# Values estimated by a neural network for materials that may not exist (not first-principles results)

Calculations on Hf7In2 (P-31m, trigonal) with ML-DFT (r2SCAN) yield a r.m.s. Fermi speed of 2.65 ×10⁵ m/s.

With ML-DFT (r2SCAN), we obtain for EuPrAl2 (Fm-3m, cubic) a r.m.s. Fermi speed of 4.43 ×10⁵ m/s.

Calculations on Ba7Ca2 (P-31m, trigonal) with ML-DFT (r2SCAN) yield a r.m.s. Fermi speed of 2.16 ×10⁵ m/s.

With ML-DFT (r2SCAN), we obtain for Mn5Cr3Ni3Ge3B9 (Pmmm, orthorhombic) a r.m.s. Fermi speed of 2.20 ×10⁵ m/s.

Calculations on Hf10Cr15Pt3Au2 (I4/mmm, tetragonal) with ML-DFT (r2SCAN) yield a r.m.s. Fermi speed of 2.31 ×10⁵ m/s.

Calculations on Y8Ga2Bi (C2/m, monoclinic) with ML-DFT (r2SCAN) yield a r.m.s. Fermi speed of 2.08 ×10⁵ m/s.

With ML-DFT (r2SCAN), we obtain for YCo4Ge6 (I-42m, tetragonal) a r.m.s. Fermi speed of 3.20 ×10⁵ m/s.

Calculations on La5Mg41 (I4/m, tetragonal) with ML-DFT (r2SCAN) yield a r.m.s. Fermi speed of 3.83 ×10⁵ m/s.

Calculations on Gd3ZrGe12Se19 (P-6m2) with ML-r²SCAN+rVV10 yield a r.m.s. Fermi speed of 3.06 ×10⁵ m/s.

With ML-DFT (r2SCAN), we obtain for ScPt2Ni9 (P4/mmm) a r.m.s. Fermi speed of 2.69 ×10⁵ m/s.

Calculations on Mg5Au4 (P63/mcm) with ML-DFT (r2SCAN) yield a r.m.s. Fermi speed of 9.2 ×10⁵ m/s.

Calculations on YAu4Ge (Cmcm, orthorhombic) with ML-DFT (r2SCAN) yield a r.m.s. Fermi speed of 6.80 ×10⁵ m/s.

With ML-DFT (r2SCAN), we obtain for SiPt8In2 (C2/m, monoclinic) a r.m.s. Fermi speed of 4.38 ×10⁵ m/s.

Calculations on Ti4Ir3Rh3 (P2/c) with ML-DFT (r2SCAN) yield a r.m.s. Fermi speed of 2.90 ×10⁵ m/s.

With ML-DFT (r2SCAN), we obtain for ZrTaNb14 (Pnn2, orthorhombic) a r.m.s. Fermi speed of 4.42 ×10⁵ m/s.

Calculations on HfAl (P4/nmm, tetragonal) with ML-DFT (r2SCAN) yield a r.m.s. Fermi speed of 5.38 ×10⁵ m/s.